Estimates, from a fitted model

For each compound: ML-estimated stiffness coefficient C11 [GPa]; ML-estimated Debye temperature [K]; ML-estimated highest phonon frequency [THz]; ML-estimated enthalpy of formation ΔH_f [eV/atom]
Bi$_2$MgO$_4$ is 90 273 19.1 -1.73
Mg9AlAs6P is 100 347 11.0 -0.74
Gd$_2$Co$_3$ intermetallic is 140 233 7.47 -0.19
TiAlO3 is 410 740 21.7 -3.31
Fe$_{2.3}$Ni$_{1.7}$ intermetallic is 190 384 8.78 -0.04
LaAlCdRh$_3$ intermetallic is 200 320 9.69 -0.69
As$_2$BTb is 170 316 19.7 -0.73
F$_2$ is 6.3 157 33.2 -0.22